cubic MgS(100)/tetragonal LaCuOSe(102) heterointerface by ML-r2SCAN+rVV10 with HSE06 band edges => barrier height for holes going from MgS to LaCuOSe -1.34 eV
IrPdMnGe (No. 216) by ML-r²SCAN => elastic shear modulus 32.4 GPa
Zr2Nb5In (P4/mmm) by ML-r²SCAN => ħω_p 4.43 eV
Al15Mg2Ca2 (No. 166) by ML-r²SCAN => ħω_p 5.39 eV
SnTeS in bilayer form by ML-r2SCAN+rVV10 (remark: this method failed a lab check) => work of adhesion (W_ad) 0.267 J/m^2
AlTb3 (No. 221), (210) surface by ML-r²SCAN => work function φ 3.22 eV
Cu3MgGe4O12 (No. 204) by ML-HSE06 => estimated band gap 3.94 eV
HgGaMg3NaSe6 (No. 203), (110) surface by ML-r²SCAN => surface energy σ 0.40 J/m^2
RhPdZrOF9 (No. 29) by ML-r2SCAN+rVV10 => m_e* 4.0 m₀
barium selenide (No. 225) by ML-HSEsol => ΔH_f -2.34 eV/atom
Mg2Y/diamond(100) interface by ML-r²SCAN => interfacial energy per unit area (γ_int) 2.85 J/m^2
Nb3Sb/InAlP2(110) interface by ML-r²SCAN => interfacial energy per unit area (γ_int) 0.63 J/m^2
InAlAs (In fraction 0.4375)–GaAsSb (Sb fraction 0.75) heterointerface (substrate: InP(001)) by ML-HSE06 + spin-orbit coupling (remark: this method failed a lab check) => barrier height for electrons going from In0.4375Al0.5625As to GaAs0.25Sb0.75 0.06 eV
amorphous Hf75Lu25 oxynitride with 50% N by ML-r2SCAN with HSE06's shift (remark: a learned potential made the glass; this method failed a lab check) => estimated Tauc gap energy E_T 3.23 eV
LiH3S2O6 (P21/c), (102) surface by ML-r2SCAN+rVV10 => ionization potential (IP) 7.27 eV
P63/mmc PtSn(10-10) on P63/mmc WSe2(0001) by ML-r2SCAN+rVV10 with HSE06 band edges (remark: this method failed a lab check) => barrier height Φ_Bn 0.62 eV